Read every value below as a machine-learned estimate of what the stated method would give, not as a calculation or measurement. Some random noise has been added.

The ML-estimated r²SCAN functional places the segregation energy (minimum dopant energy over interface sites minus its energy within the semiconductor) for Mn at an interstitial site at the interface between a-La<sub>0.9</sub>Ga<sub>0.1</sub>O<sub>1.5</sub> and SiGe(001) (remark: an idealized interface; a learned potential made the glass) at about -0.1 eV.
Turning to a single Zn interstitial at the junction of CaSi (CrB type) and SiGe(001) (remark: an idealized interface), the ML-estimated r²SCAN bulk-to-interface transfer energy (dopant energy at the best interface site minus that in the semiconductor) amounts to -1.3 eV.
The table lists the ML-estimated HSE binding energy of the complex (neutral defects, positive = bound) for the barium-silver pair (Ba_Si–Agᵢ) in zinc-blende SiGe (ordered alloy phase) as 2.47 eV.
For a system consisting of N on Te's site next to interstitial Mn in zinc-blende CdTe (F-43m), the ML-estimated HSE E$_{bind}$ for neutral pair from neutral constituents (positive means attraction) is 2.99 eV.
At the ML-estimated r2SCAN+rVV10 level, the relaxed work of separation for a film of Au(001) on TiN(001) with S at 13.7 atoms per nm² at the interface (remark: this method has passed no lab check, and failed one on pairs that react) is about 0.6 J m-2.
Within the ML-estimated r²SCAN approximation, the segregation energy (negative when the best interface site is more stable than a site inside the semiconductor) for substitutional Bi at the Si(110) face beneath a layer of HfGe (FeB type) (remark: an idealized interface) takes the value -1.4 eV.
ML-estimated HSE | La on Si's site next to interstitial Cr in diamond cubic Si (Fd-3m) | pair binding energy for neutral pair from neutral constituents (isolated defects minus complex) | 2.0 eV
For H at an interstitial site held at the C2V cluster in diamond cubic Si (Fd-3m), ML-estimated HSE gives the incremental binding energy (separate cluster and interstitial minus the combined complex, all neutral) as 3.3 eV.
Note that the ML-estimated HSE binding energy (positive if they attract) (between neutral defects) for O-site H next to Hf-site Ta in monoclinic HfO<sub>2</sub> (No. 14) is 2.02 eV.
Going by ML-estimated HSE, the binding energy of the complex for neutral pair from neutral constituents (positive means attraction) for the carbon-tungsten pair (C(i)–W(i)) in silicon-I should be 1.20 eV.
For Te on O's site next to interstitial Pd in α-Al2O3 (R-3c), the ML-estimated HSE binding energy for neutral pair from neutral constituents (isolated defects minus complex) is about 1.2 eV.
As for the Pb(001)-on-WSi<sub>2</sub>(110) interface carrying F at a dose of 7.8e14 cm^-2 (remark: this method has passed no lab check, and failed one on pairs that react), the work of separation with ML-estimated r2SCAN+rVV10 comes out at 0.9 J m-2.
